{"formula": "MoN/Si (111)", "xc": "ML-r²SCAN", "interface energy [J/m2]": -3.13}
{"formula": "NiSi2 (110) with a Zr (0001) overlayer", "xc": "ML-r2SCAN+rVV10", "remark": "this method failed a lab check", "work of separation W_sep [J/m2]": 3.94}
{"formula": "V2AlC (0001) on top of Sb2Se3 (100)", "xc": "ML-r2SCAN+rVV10 with HSE06 band edges", "remark": "this method failed a lab check", "φ_Bn [eV]": 0.73}
{"formula": "WRh3/N-terminated diamond (111)", "xc": "ML-r2SCAN with HSE06 band edges", "remark": "this method failed a lab check", "φ_Bn [eV]": 1.42}
{"formula": "W3Mo/a-HfSiO4 interface", "xc": "ML-r²SCAN", "remark": "a learned potential made the glass; this method failed a lab check", "effective work function [eV]": 4.19}
{"formula": "BaCaZnF6", "sg": "P-31c", "case": "at 300 K", "xc": "ML-r²SCAN", "lattice contribution to thermal conductivity in the isotopically pure limit [W/(m·K)]": 1.64}
{"formula": "non-crystalline P2O5-SiO2-WO3 (34.8 mol% SiO2 and 13.6 mol% WO3, balance P2O5)", "xc": "ML-r2SCAN with HSE06's shift", "remark": "a learned potential made the glass; this method failed a lab check", "predicted Tauc gap [eV]": 4.75}
{"formula": "2L-CrS2", "xc": "ML-r2SCAN+rVV10", "remark": "this method failed a lab check", "ideal work of separation [J/m2]": 0.387}
{"formula": "crystalline NbW on amorphous Al2O3 with 2 O/nm² between them", "xc": "ML-r²SCAN", "remark": "a learned potential made the glass; this method failed a lab check", "effective work function [eV]": 4.13}
{"formula": "YGa2 (10-11) on top of rhombohedral CuAlO2 (01-12)", "xc": "ML-r2SCAN+rVV10", "remark": "this method failed a lab check", "work of separation W_sep [J/m2]": 1.03}
{"formula": "ZnTiO3 (10−14) with a Tl (0001) overlayer", "xc": "ML-r2SCAN+rVV10", "remark": "this method failed a lab check", "work of separation W_sep [J/m2]": 0.52}
{"formula": "scandium ruthenium boride (ScRu4B4)", "sg": "No. 142", "xc": "ML-r²SCAN", "bulk modulus K [GPa]": 271}
{"formula": "NiB on O-terminated diamond(111)", "xc": "ML-r2SCAN with HSE06 band edges", "remark": "this method failed a lab check", "φ_Bn [eV]": 3.24}
{"formula": "Zn8Te7Se", "sg": "No. 216", "case": "migration of the Zn vacancy, ion charge: 2, path: the easiest", "xc": "ML-HSE06 on a learned potential's paths", "migration energy ΔE_m [eV]": 1.24}
{"formula": "Ba0.5Pb0.5HfO3/PbTiO3 on NaSbO3(001)", "xc": "an ML model of a dielectric-dependent hybrid + spin-orbit coupling", "remark": "this method failed a lab check", "valence-band edge of Ba0.5Pb0.5HfO3 above that of PbTiO3 [eV]": -0.49}
{"formula": "La3Zr5Al10Pd2", "sg": "Cc", "case": "(010) surface", "xc": "ML-r²SCAN", "surface formation energy [J/m2]": 1.52}
{"formula": "In0.5Ga0.5As/GaAs0.625P0.375 interface (substrate: In0.125Al0.875As(110))", "xc": "ML-HSE06 + spin-orbit coupling", "remark": "this method failed a lab check", "valence-band edge of In0.5Ga0.5As above that of GaAs0.625P0.375 [eV]": 0.23}
{"formula": "zinc pyrovanadate", "sg": "No. 15", "case": "substitutional F on the O site (F_O), in the growth that favours it most", "xc": "ML-r2SCAN with HSE06 band edges", "remark": "further charges may be stable", "formation energy (E_F = E_g/2) [eV]": -0.07}
{"formula": "MnGeO3", "sg": "R-3", "xc": "ML-r2SCAN+U", "effective mass of electrons [m0]": 0.32}
{"formula": "Hf14ZrTaO32", "sg": "P1", "xc": "ML-HSE", "predicted band gap E_g [eV]": 1.64}
{"formula": "uranium technetium carbide (UTcC2)", "sg": "No. 62", "xc": "ML-r²SCAN", "predicted band gap E_g [eV]": 0.00}
{"formula": "Nb5V5Ge6", "sg": "Amm2", "xc": "ML-r2SCAN, quasi-harmonic to first order", "average linear CTE at room temperature (r2SCAN) [10⁻⁶/K]": 8.2}
{"formula": "calcium actinium silver telluride (CaAcAgTe3)", "sg": "No. 12", "xc": "ML-r2SCAN+rVV10", "valence-band hole effective mass [m0]": 0.57}
{"formula": "lutetium bismuth aluminum telluride (LuBiAlTe3)", "sg": "No. 187", "xc": "ML-HSE", "predicted band gap E_g [eV]": 0.13}